Estimates, from a fitted model

ML-estimated thermal conductivity κ [W/(m K)]
Li2CsBr3 = 0.63
Mn2S7 = 2.88
AgTl2AsSeS2 = 0.288
GeTe5 = 3.38
Ce3.15Mn4.85Ge12 = 5.4
Na2CaS2 = 5.3
RuBi2Ho6 = 1.95
LiCo1.03Mn0.97O4 = 4.30
Zn0.3Be0.7Se = 11.8
K3Bi2Br6Cl3 = 0.321
WMgLu2Se6 = 1.43
Ca1.008Mg0.2657Ba0.7183Fe0.005Mn0.003C2O6 = 2.28
Rb2SeO3 = 1.01
tin ditelluride (SnTe2) = 1.66
Ag8SiSe6 = 0.247
Mo2BiCsSeO5 = 1.96
TlTe3 = 2.14
ErGa3C3 = 8.8
Pt0.9As0.1 = 18.9